Machine-learning estimates, not calculations

With surrogate r2SCAN+rVV10, we obtain for a monoclinic NbTe<sub>2</sub>(20-1)/cubic TmIn<sub>3</sub>(111) junction a work of separation of 0.92 J/m2.
Calculations on P-43m Cu3TaSe4(100) on Fm-3m SrO(100) with surrogate r2SCAN+rVV10 yield a work of separation of 0.92 J/m2.
Calculations on an orthorhombic Cu<sub>2</sub>SnTe<sub>3</sub>(010)/TiO<sub>2</sub>(101) (P4<sub>2</sub>/mnm) junction with surrogate r2SCAN+rVV10 (remark: this method failed a lab check: work of separation) yield a work of separation of 0.29 J/m2.
With surrogate r2SCAN+rVV10, we obtain for a cubic PaIr<sub>3</sub>(100)/cubic PbTe(100) junction (remark: this method failed a lab check: work of separation) a work of separation of 2.4 J/m2.
With surrogate r2SCAN+rVV10, we obtain for a cubic Ta(110)/tetragonal AlInAs<sub>2</sub>(100) [zincblende (110)] junction (remark: this method failed a lab check: work of separation) a work of separation of 2.73 J/m2.
Calculations on an orthorhombic Cu<sub>2</sub>SnTe<sub>3</sub>(010)/tetragonal Hf<sub>5</sub>Te<sub>4</sub>(100) junction with surrogate r2SCAN+rVV10 yield a work of separation of 0.6 J/m2.
With surrogate r2SCAN+rVV10, we obtain for P-3m1 MgCl2(0001) on R-3 ZnPdF6(0001) a work of separation of 0.22 J/m2.
With surrogate r2SCAN+rVV10, we obtain for Cmcm ScSi(001) on Pm-3m KMgF3(100) (remark: this method failed a lab check: work of separation) a work of separation of 0.61 J/m2.
With surrogate r2SCAN+rVV10, we obtain for CoAl(110) on top of CaSnO<sub>3</sub>(001) (orthorhombic perovskite structure) (remark: this method failed a lab check: a work of adhesion's change between two substrates) a work of separation of 2.38 J/m2.
Calculations on Pm-3m HfRu(110) on Fd-3m LaRh2(100) with surrogate r2SCAN+rVV10 yield a work of separation of 3.71 J/m2.
With surrogate r2SCAN+rVV10, we obtain for Pm-3m NbRh3(100) on P213 RhSi(110) a work of separation of 4.11 J/m2.
With surrogate r2SCAN+rVV10, we obtain for a cubic LaH<sub>2</sub>(111)/tetragonal Pr<sub>2</sub>O<sub>2</sub>Te(101) junction (remark: this method failed a lab check: work of separation) a work of separation of 0.75 J/m2.
Calculations on an orthorhombic Sc<sub>2</sub>Se<sub>3</sub>(001)/cubic AlSb(110) junction with surrogate r2SCAN+rVV10 yield a work of separation of 0.5 J/m2.
Calculations on a tetragonal IrO<sub>2</sub>(100)/cubic LiGa(111) junction with surrogate r2SCAN+rVV10 yield a work of separation of 2.65 J/m2.
Calculations on a hexagonal CoSn(0001)/tetragonal Zr<sub>2</sub>Ni(110) junction with surrogate r2SCAN+rVV10 yield a work of separation of 4.72 J/m2.
Calculations on a cubic Rh(100)/cubic PrN(100) junction with surrogate r2SCAN+rVV10 (remark: this method failed a lab check: work of separation) yield a work of separation of 3.03 J/m2.
Calculations on Fm-3m LaSb(100) on Fm-3m Pb(100) with surrogate r2SCAN+rVV10 yield a work of separation of 0.83 J/m2.
With surrogate r2SCAN+rVV10, we obtain for a tetragonal Fe<sub>2</sub>B(211)/tetragonal ZnGeP<sub>2</sub>(110) junction (remark: this method failed a lab check: work of separation) a work of separation of 2.41 J/m2.
Calculations on a hexagonal Ti<sub>3</sub>AlC<sub>2</sub>(0001)/orthorhombic Cu<sub>2</sub>GeTe<sub>3</sub>(010) junction with surrogate r2SCAN+rVV10 yield a work of separation of 2.66 J/m2.
With surrogate r2SCAN+rVV10, we obtain for a hexagonal Sr(10-11)/rhombohedral RbNdSe<sub>2</sub>(10-11) junction (remark: this method failed a lab check: work of separation) a work of separation of 0.74 J/m2.
With surrogate r2SCAN+rVV10, we obtain for a trigonal HfTe<sub>2</sub>(0001)/cubic Rh(110) junction a work of separation of 1.6 J/m2.
With surrogate r2SCAN+rVV10, we obtain for a tetragonal Zr<sub>2</sub>Si(001)/cubic GaN(100) junction (remark: this method failed a lab check: work of separation) a work of separation of 5.65 J/m2.
Calculations on I4/mcm W2B(001) on Pmc21 AlInN2(100) [wurtzite (11-20)] with surrogate r2SCAN+rVV10 (remark: this method failed a lab check: work of separation) yield a work of separation of 3.74 J/m2.
With surrogate r2SCAN+rVV10, we obtain for P-6m2 WN(10-12) on P63/mmc CuS(0001) a work of separation of 3.17 J/m2.
With surrogate r2SCAN+rVV10, we obtain for Ir(111) on top of B-terminated AlB<sub>2</sub>(0001) (aluminium diboride structure) (remark: this method has passed no lab check, and failed one on pairs that react) a work of separation of 3.72 J/m2.
Calculations on Au(111) on top of Ti-terminated Ti<sub>3</sub>SiC<sub>2</sub>(0001) (312 MAX structure) with surrogate r2SCAN+rVV10 (remark: this method has passed no lab check, and failed one on pairs that react) yield a work of separation of 4.58 J/m2.
Calculations on a cubic NiSi<sub>2</sub>(111)/hexagonal Zn(0001) junction with surrogate r2SCAN+rVV10 yield a work of separation of 1.5 J/m2.
With surrogate r2SCAN+rVV10, we obtain for a cubic Ir(111)/tetragonal Nb<sub>4</sub>N<sub>5</sub>(001) junction a work of separation of 2.97 J/m2.
With surrogate r2SCAN+rVV10, we obtain for I-42d CuInSe2(101) on F-43m TiCoSb(110) a work of separation of 1.57 J/m2.
Calculations on an orthorhombic ZrGe(110)/tetragonal HfSiO<sub>4</sub>(101) junction with surrogate r2SCAN+rVV10 (remark: this method failed a lab check: work of separation) yield a work of separation of 1.38 J/m2.
Calculations on a hexagonal C(0001)/trigonal ZrSe<sub>2</sub>(0001) junction with surrogate r2SCAN+rVV10 (remark: this method failed a lab check: work of separation) yield a work of separation of 0.34 J/m2.
Calculations on an orthorhombic CaTi<sub>2</sub>O<sub>4</sub>(010)/cubic YZn(110) junction with surrogate r2SCAN+rVV10 yield a work of separation of 2.11 J/m2.